Neural-network predictions (not simulated directly).

With ML-DFT-r2SCAN, we obtain for a neutral Si vacancy in Si5Ga3 [Pmma] (Si-rich) a formation energy E_f of 1.78 eV.

With ML-r²SCAN+rVV10, we obtain for α-silicon nitride-structured Si3N4(0001) covered by Ga(010) (remark: this method failed a lab check) a W_sep of 1.54 J/m².

Calculations on an AlInN2(100) [wurtzite (11-20)]/RbI(100) stack with ML-r²SCAN+rVV10 with HSE06 band edges yield a VBM of AlInN2 relative to RbI of 1.07 eV.

Calculations on amorphous Hf0.8Sr0.2O1.54N0.17 on GaN with ML-r²SCAN with hybrid band edges (remark: a learned potential made the glass; this method failed a lab check) yield a CBM of Hf0.8Sr0.2O1.54N0.17 relative to GaN of 1.84 eV.

With ML-DFT-HSE06, we obtain for an O_F center in KAsF6 [R-3m] (remark: further charges may be stable) a (0/−) defect level above the top of the valence band of 4.78 eV.

Calculations on amorphous Zn77Si13In10 oxide with ML-r²SCAN+rVV10 (remark: a learned potential made the glass) yield a ρ of 5.23 g cm⁻³.

With ML-r²SCAN+rVV10, we obtain for glassy Si0.68Mg0.24Al0.08Ox (remark: a learned potential made the glass) a Young's modulus E of 79 GPa.

Calculations on Cd3WN4 [P4/nmm] with ML-DFT-r2SCAN yield a modulus of elasticity in shear of 37.4 GPa.

Calculations on a Pb2OClF(010)/LaYO3(100) stack with ML-r²SCAN+rVV10 with HSE06 band edges yield a VBM of Pb2OClF relative to LaYO3 of 0.21 eV.

Calculations on C16H16N2 [Cc] with ML-DFT-HSE06 yield an estimated band-gap energy of 3.72 eV.

With ML-r²SCAN+rVV10, we obtain for C3H8BaNO7V [P21] a hole effective mass of 10.2 m0.

Calculations on Mg5VCl12 [C2/m] with ML-r²SCAN+U+rVV10 yield a hole effective mass of 31.5 m0.